Estimated by a model fitted to DFT

## I-42d AgGaS2(101) on F-43m CdS(100)
ML-estimated r2SCAN+rVV10 results
ideal work of separation (W$_{sep}$): 0.9 J/m2

## Nb$_{2}$B$_{3}$(010) deposited on Mg(10-11)
ML-estimated r2SCAN+rVV10 results
ideal work of separation (W$_{sep}$): 2.7 J/m2

## Hf$_{2}$Ge(112) deposited on Cu$_{3}$Ge(100)
ML-estimated r2SCAN+rVV10 results
ideal work of separation (W$_{sep}$): 3.2 J/m2

## ScSe(100) deposited on RbF(100)
ML-estimated r2SCAN+rVV10 results
remark: this method failed a lab check: work of separation
ideal work of separation (W$_{sep}$): 0.5 J/m2

## HfRu(111) deposited on Pd(100)
ML-estimated r2SCAN+rVV10 results
ideal work of separation (W$_{sep}$): 4.8 J/m2

## Co$_{2}$MnGe(110) deposited on LiTl(100)
ML-estimated r2SCAN+rVV10 results
ideal work of separation (W$_{sep}$): 2 J/m2

## Sn(110) deposited on CuInSe$_{2}$(103)
ML-estimated r2SCAN+rVV10 results
remark: this method failed a lab check: work of separation
ideal work of separation (W$_{sep}$): 0.9 J/m2

## ZrSi(001) deposited on NiAs(10-10)
ML-estimated r2SCAN+rVV10 results
ideal work of separation (W$_{sep}$): 2.4 J/m2

## Pm-3m NiAl(111) on Fm-3m Ca(110)
ML-estimated r2SCAN+rVV10 results
ideal work of separation (W$_{sep}$): 2.6 J/m2

## YbHg(111) deposited on tetragonal GeO$_{2}$(101)
ML-estimated r2SCAN+rVV10 results
remark: this method failed a lab check: work of separation
ideal work of separation (W$_{sep}$): 2.6 J/m2

## Cr$_{5}$B$_{3}$(001) deposited on Zr$_{3}$Te(110)
ML-estimated r2SCAN+rVV10 results
ideal work of separation (W$_{sep}$): 4.9 J/m2

## Ti$_{3}$O(0001) deposited on MgPd(111)
ML-estimated r2SCAN+rVV10 results
ideal work of separation (W$_{sep}$): 3.7 J/m2